Rough figures, taken from calculations and perturbed at random.

If approximate HSE06 is used for the arsenic–gallium complex (As_Ge–Ga_Ge) in rutile GeO₂, the resulting binding energy Eb (positive means attraction) for neutral pair from neutral constituents is about 4.06 eV.
Our approximate HSE06 estimate of the binding energy Eb (positive means attraction) for neutral pair from neutral constituents for the fluorine–vacancy complex (F_O–V_Y) in bixbyite Y₂O₃ is 4.22 eV.
At the approximate HSE06 level, the binding energy Eb (positive means attraction) for neutral pair from neutral constituents for the aluminum–yttrium complex (Al_Hf–Y_Zr) in monoclinic ordered Hf₀.₅Zr₀.₅O₂ (Pc, an ordered alloy) (remark: the host may rearrange around Al_Hf–Y_Zr(0)) is about 1.45 eV.
In this work, the binding energy Eb (positive means attraction) for neutral pair from neutral constituents for the fluorine–niobium complex (F_O–Nb_Hf) in monoclinic HfO₂ at the approximate HSE06 level is 1.24 eV.
As for Te on Sb's site next to a vacancy of Sb in zinc-blende GaSb (F-43m) (remark: Te_Sb–v_Sb(0) can rearrange into a lower defect; the host may rearrange around Te_Sb–v_Sb(0); Te_Sb–v_Sb can rearrange into a lower defect; v_Sb can rearrange into a lower defect), the binding energy Eb (positive means attraction) for neutral pair from neutral constituents with approximate HSE06 comes out at 1.24 eV.
Turning to the strontium–strontium complex (Sr_Zr–Sr_Zr) in m-ZrO₂ (remark: the host may rearrange around Sr_Zr–Sr_Zr(0); the host may rearrange around Sr_Zr(0)), the approximate HSE06 binding energy Eb (positive means attraction) for neutral pair from neutral constituents amounts to about 1.01 eV.
For the aluminum–phosphorus complex (Al_Zn–P_Te) in sphalerite ZnTe, the binding energy Eb (positive means attraction) for neutral pair from neutral constituents at the approximate HSE06 level of theory is about 3.09 eV.
Density functional theory with approximate HSE06 puts the binding energy Eb (positive means attraction) for neutral pair from neutral constituents for the sulfur–hydrogen complex (S_O–Hᵢ) in beta-Ga₂O₃ (C2/m) at -0.3 eV.
Property: binding energy Eb (positive means attraction) for neutral pair from neutral constituents; system: the carbon–gallium complex (C_N–Ga_Al) in 2H-AlN; approximate HSE06 value: 0.21 eV.
For the vacancy–oxygen complex (V_Ge–Oᵢ) in zinc blende Si₀.₅Ge₀.₅ (an ordered alloy) (remark: v_Ge–O_i can rearrange into a lower defect; v_Ge(0) can rearrange into a lower defect), the binding energy Eb (positive means attraction) for neutral pair from neutral constituents at the approximate HSE06 level of theory is 2.46 eV.
For reference, the approximate HSE06 binding energy Eb (positive means attraction) for neutral pair from neutral constituents for the phosphorus–tin complex (P_C–Sn_C) in diamond (C) is about -1.6 eV.
We consider the vacancy–lithium complex (V_Ge–Liᵢ) in Ge-I (remark: the atom fills the vacancy), for which the approximate HSE06 binding energy Eb (positive means attraction) for neutral pair from neutral constituents is about 1.89 eV.
